Approximate values from a learned model for materials that may not exist (not simulated directly):

Q: What does ML-r²SCAN give for a RhO2/SiGe(110) Schottky contact?
A: The interface energy is -5.58 J m-2.

Task: estimate the ML-r²SCAN result for a LaOs2/3C-SiC(110) Schottky contact.
Answer: interface energy 1.39 J m-2

Q: What does ML-r²SCAN give for TiH2 on N-terminated diamond(001)?
A: The interface energy is 1.51 J m-2.

Q: What does ML-r²SCAN give for NbB2 on 3C-SiC(110)?
A: The interface energy is 2.43 J m-2.

Q: What does ML-r²SCAN give for Pt2Si on CdTe(001)?
A: The interface energy is 0.96 J m-2.

Q: What does ML-r²SCAN give for a Re/InP(001) Schottky contact?
A: The interface energy is 0.95 J m-2.

Task: estimate the ML-r²SCAN result for NbSn2 on SiGe(001).
Answer: interface energy 0.95 J m-2

Task: estimate the ML-r²SCAN result for a RhSn2/SiGe(001) Schottky contact.
Answer: interface energy 0.74 J m-2

Task: estimate the ML-r²SCAN result for a RhGa/Ge(001) Schottky contact.
Answer: interface energy 0.83 J m-2

Task: estimate the ML-r²SCAN result for a Mg2Cu/AlGaAs2(001) Schottky contact.
Answer: interface energy 0.23 J m-2

Task: estimate the ML-r²SCAN result for an ErAu2/Ga2AsSb(001) Schottky contact.
Answer: interface energy 0.39 J m-2

Task: estimate the ML-r²SCAN result for a Ni3Sb/AlSb(110) Schottky contact.
Answer: interface energy 0.46 J m-2

Task: estimate the ML-r²SCAN result for Ta3Sb on GaN(000-1).
Answer: interface energy 0.49 J m-2

Q: What does ML-r²SCAN give for a Tb/InP(110) Schottky contact?
A: The interface energy is -3.73 J m-2.

Q: What does ML-r²SCAN give for a K/ZnTe(001) Schottky contact?
A: The interface energy is -2.10 J m-2.

Q: What does ML-r²SCAN give for a WB2/Ge(111) Schottky contact?
A: The interface energy is 1.73 J m-2.

Q: What does ML-r²SCAN give for WN on InP(110)?
A: The interface energy is -0.96 J m-2.

Q: What does ML-r²SCAN give for a Ni4B3/GaN(0001) Schottky contact?
A: The interface energy is 1.76 J m-2.

Task: estimate the ML-r²SCAN result for a RhPb/6H-SiC(000-1) Schottky contact.
Answer: interface energy 0.79 J m-2

Q: What does ML-r²SCAN give for a Cu2As/Ga2AsSb(001) Schottky contact?
A: The interface energy is 0.39 J m-2.

Q: What does ML-r²SCAN give for V5Si3 on AlN(10-10)?
A: The interface energy is 2.92 J m-2.

Task: estimate the ML-r²SCAN result for a HfGa2/Si(111) Schottky contact, with Mg segregation.
Answer: interface energy 0.82 J m-2

Task: estimate the ML-r²SCAN result for a RhBi/AlGaSb2(001) Schottky contact.
Answer: interface energy 0.16 J m-2

Task: estimate the ML-r²SCAN result for a Ni4B3/AlGaN2(0001) Schottky contact.
Answer: interface energy 1.73 J m-2